Surrogate-model predictions for real and hypothetical materials.

triclinic Zr3Al4O12 in P-1; ML-HSE06 hybrid DFT; predicted E_g 5.8 eV
cubic Ti2RbOSe2 in Fd-3m; ML-HSE06 hybrid DFT; predicted E_g 0.3 eV
cubic Be3MgSe4 in P-43m; ML-HSE06 hybrid DFT; predicted E_g 3.6 eV
tetragonal ordered Ba1.5Sr4.5Hf5S16 in P4_2/mcm; ML-HSE06 hybrid DFT; predicted E_g 1.5 eV
monoclinic ThNpCs2Sb4 in P2/m; ML-HSE06 hybrid DFT; predicted E_g 0.1 eV
rhombohedral NiBa2Te3O12 in R-3m; ML-HSE06 hybrid DFT; predicted E_g 2.9 eV
CaSnP in P4/nmm; ML-HSE06 hybrid DFT; predicted E_g 0.0 eV
monoclinic GaCr2BF11 in C2/c; ML-HSE06 hybrid DFT; predicted E_g 3.3 eV
Cs2Mn2Sn3O10 in P1; ML-HSE06 hybrid DFT; predicted E_g 2.9 eV
CsSbCl4 in P2/c; ML-HSE06 hybrid DFT; predicted E_g 4.0 eV
trigonal Cs9H2BrF6 in P-3m1; ML-HSE06 hybrid DFT; predicted E_g 4.3 eV
trigonal ScFe2Be2F11 in P3_2; ML-HSE06 hybrid DFT; predicted E_g 3.9 eV
orthorhombic Ta2Be6Ge3Au2O20 in Pnnm; ML-GW (G0W0 from r2SCAN); predicted E_g 4.1 eV
tetragonal Al4RbSb3Te2 in P-4m2; ML-HSE06 hybrid DFT; predicted E_g 1.6 eV
rhombohedral Zr3AlF15 in R-3c; ML-HSE06 hybrid DFT; predicted E_g 8.1 eV
monoclinic C8H18N2NiAs2S2 in P2_1/c; ML-HSE06 hybrid DFT; predicted E_g 3.6 eV
Sc2BeS4 in Fd-3m; ML-HSE06 hybrid DFT; predicted E_g 1.3 eV
C14H8N2O8 in P-1; ML-HSE06 hybrid DFT; predicted E_g 3.4 eV
hexagonal arsenic(V) fluoride in P6_3/mmc; ML-HSE06 hybrid DFT; predicted E_g 7.7 eV
GeZr12Pb3O32 in I-43m; ML-HSE06 hybrid DFT; predicted E_g 3.5 eV
C11H11CaNO7 in P-1; ML-HSE06 hybrid DFT; predicted E_g 3.9 eV
rhombohedral Cd5Cr2Se3S5 in R3; ML-HSE06 hybrid DFT; predicted E_g 1.4 eV
monoclinic Be2BO6N in C2; ML-HSE06 hybrid DFT; predicted E_g 5.3 eV
Pr2PdO4 in C2221; ML-HSE06 hybrid DFT (remark: 4f levels left out); predicted E_g 2.2 eV
monoclinic TbLiSi2O6 in P2_1/c; ML-HSE06 hybrid DFT (remark: 4f levels left out); predicted E_g 7.0 eV
KCdPuCl6 in P-31c; ML-HSE06 hybrid DFT; predicted E_g 3.6 eV
cubic TiCr2O8 in P2_13; ML-HSE06 hybrid DFT; predicted E_g 3.3 eV
cubic potassium orthotungstate in Fd-3m; ML-G0W0 with spin-orbit coupling; predicted E_g 7.9 eV
monoclinic (C6H8N4)Br2 in C2/m; ML-HSE06 hybrid DFT; predicted E_g 3.9 eV
orthorhombic CuCr3KCs3F20 in P2_12_12_1; ML-HSE06 hybrid DFT; predicted E_g 2.7 eV
Rb5SnP3 in P21/c; ML-HSE06 hybrid DFT; predicted E_g 1.5 eV
Sr2SnSiAs4 in C2/c; ML-evGW0; predicted E_g 1.5 eV